Formula	Space group	Method	Vibrational Helmholtz energy A$_{vib}$ at 50 K [meV per atom]
rhombohedral GeFeO$_{3}$	R3c, #161	ML-r2SCAN+U	71
tetragonal IAlCl$_{4}$	P$\bar{4}$2c, #112	ML-DFT-r2SCAN	32
VRbK₂SeO₃	P1̄, triclinic	ML-DFT-r2SCAN	45
monoclinic CrTeS$_{4}$	P2/m, #10	ML-r2SCAN+rVV10	41
rhombohedral Ca$_{2}$Ti$_{7}$O$_{16}$	R$\bar{3}$, #148	ML-DFT-r2SCAN	72
trigonal Sr$_{2}$Bi$_{2}$Te$_{5}$	P$\bar{3}$m1, #164	ML-r2SCAN+rVV10	15
Ba2MnWO6	Fm-3m	ML-r2SCAN+U	54
hexagonal Ta$_{3}$V	P$\bar{6}$2c, #190	ML-DFT-r2SCAN	27
rhombohedral In$_{2}$AlVO$_{6}$	R3, #146	ML-r2SCAN+U	70
monoclinic NaHP$_{2}$O$_{6}$	C2/c, #15	ML-r2SCAN+U	113
tetragonal LaAsO$_{4}$ (lanthanum arsenate)	I4$_{1}$/a, #88	ML-DFT-r2SCAN	69
monoclinic Ba$_{3}$Zr$_{2}$AsO$_{9}$	C2/m, #12	ML-r2SCAN+U	53
triclinic CuZn$_{2}$(PO$_{4}$)$_{2}$	P$\bar{1}$, #2	ML-DFT-r2SCAN	86
monoclinic Al$_{6}$Ga$_{3}$S$_{7}$	P2$_{1}$, #4	ML-r2SCAN+rVV10	45
tetragonal MnSnAsO$_{6}$	P4$_{2}$nm, #102	ML-r2SCAN+U	76
PtGeSe4	P2/m	ML-DFT-r2SCAN	29
trigonal Ba$_{3}$AlNb$_{2}$O$_{9}$	P$\bar{3}$m1, #164	ML-r2SCAN+U	59
cubic Sc$_{4}$Zn$_{3}$O$_{7}$	Pm$\bar{3}$m, #221	ML-DFT-r2SCAN	56
orthorhombic YMnGe	Pnma, #62	ML-DFT-r2SCAN	28
orthorhombic I$_{2}$O$_{5}$(SO$_{4}$)$_{2}$	Pba2, #32	ML-r2SCAN+rVV10	87
monoclinic NiP$_{2}$Y$_{7}$	P2$_{1}$, #4	ML-r2SCAN+U	27
monoclinic NaGeNbO$_{5}$	P2$_{1}$/c, #14	ML-DFT-r2SCAN	69
monoclinic KTl$_{3}$Zn$_{2}$Hg$_{4}$S$_{8}$	C2, #5	ML-r2SCAN+rVV10	24
La6InAl3Se14	Pc	ML-DFT-r2SCAN	26